Estimates, from a fitted model

Columns: ML-estimated average atomic volume [Å³ per atom]; ML-estimated polycrystalline shear modulus [GPa]; ML-estimated θ_D [K]
cesium tellurate (Cs2TeO4) | 23.0 10.4 170
Rb2As2PdCl2O4 | 21.5 10.4 190
Se0.1CS0.9NO2F3 | 14.27 4.51 190
CO7Si2Sr | 12.38 46.2 530
ScAgSe2 | 22.1 24.1 220
Rb4Zn3F10 | 15.19 29.4 350
hexagonal Na1.14Mg1.83Al4.503Ga0.237Si1.23O12 (P6_3/m, no. 176) | 11.24 60 670
Tl3NaTe2O9 | 15.60 25.5 240
CoH7SiO | 9.30 13.5 370
ErNi3Sn9 | 21.1 42.4 260
Cs12In6As9W | 37.5 8.4 120
TbCuS2O8 | 12.44 32.5 380
BaNa2V2O7 | 14.81 22.7 340
CdH2Sb2S5 | 20.9 12.9 190
As2Te0.25Se4.75 | 27.5 10.1 160
Rb2SnZnTe4 | 35.2 9.6 140
Ta4NiS8 | 17.47 56 300
orthorhombic AlRbCl4 (Pnma, no. 62) | 30.6 5.3 160
TlP3HgH8O13 | 11.50 12.9 260
Rb2Nb4K6FeSe26 | 28.9 9.6 170
HfCu3S2Cl6 (P21/c) | 22.1 13.0 200
MnCrS2Cl0.05Br0.95 | 20.6 22.5 260
Sc0.19Ga0.81N (P63mc) | 11.87 92 590
V1.2Mo0.8GaGe2 | 14.90 96 420